Surrogate-model predictions

With ML-predicted r2SCAN+rVV10, we obtain for an iron monosilicide (100)/TiPtGe (100) stack a work of separation (WoS) of 3.63 J/m^2. With ML-predicted r2SCAN+rVV10, we obtain for P63/mmc Tl(10-11) on I4/mcm RbN3(001) (remark: this method failed a lab check: work of separation) a work of separation (WoS) of 0.38 J/m^2. Calculations on a bismuth ruthenate (110)/barium hexafluorostannate (01-12) stack with ML-predicted r2SCAN+rVV10 (remark: this method failed a lab check: work of separation) yield a work of separation (WoS) of 0.96 J/m^2. Calculations on an yttrium diboride (11-20)/Ca3SiO (110) stack with ML-predicted r2SCAN+rVV10 (remark: this method failed a lab check: work of separation) yield a work of separation (WoS) of 1.48 J/m^2. Calculations on a titanium cobalt antimonide (110)/lithium zinc nitride (110) stack with ML-predicted r2SCAN+rVV10 yield a work of separation (WoS) of 2.11 J/m^2. With ML-predicted r2SCAN+rVV10, we obtain for Im-3m Mo(110) on P4/mmm Ba2Nb5O9(001) a work of separation (WoS) of 1.89 J/m^2. With ML-predicted r2SCAN+rVV10, we obtain for R-3m Ba3Nb2O8(01-12) on P31c Ge3N4(10-10) a work of separation (WoS) of 1.76 J/m^2. Calculations on P-6m2 ZrTe(11-20) on Fm-3m Th(111) with ML-predicted r2SCAN+rVV10 yield a work of separation (WoS) of 2.05 J/m^2. With ML-predicted r2SCAN+rVV10, we obtain for a Mn2Au (110)/barium metasilicate (001) stack (remark: this method failed a lab check: work of separation) a work of separation (WoS) of 0.67 J/m^2. With ML-predicted r2SCAN+rVV10, we obtain for P-3m1 CaMg2As2(0001) on F-43m InP(111)A a work of separation (WoS) of 1.13 J/m^2. Calculations on a V3B2 (110)/barium stannate (110) stack with ML-predicted r2SCAN+rVV10 (remark: this method failed a lab check: work of separation) yield a work of separation (WoS) of 3.96 J/m^2. Calculations on a strontium (10-11)/zinc cyanamide (100) stack with ML-predicted r2SCAN+rVV10 (remark: this method failed a lab check: work of separation) yield a work of separation (WoS) of 1.18 J/m^2. With ML-predicted r2SCAN+rVV10, we obtain for a rhodium(III) sulfide (100)/barium zinc oxysulfide (001) stack a work of separation (WoS) of 0.58 J/m^2. With ML-predicted r2SCAN+rVV10, we obtain for I41md TaP(103) on Pm-3m Ba3SnO(100) a work of separation (WoS) of 1.75 J/m^2. Calculations on a tungsten disilicide (110)/Ba2NF (10-14) stack with ML-predicted r2SCAN+rVV10 (remark: this method failed a lab check: work of separation) yield a work of separation (WoS) of 1.56 J/m^2. Calculations on a boron arsenide (110)/xenon (100) stack with ML-predicted r2SCAN+rVV10 yield a work of separation (WoS) of 0.17 J/m^2.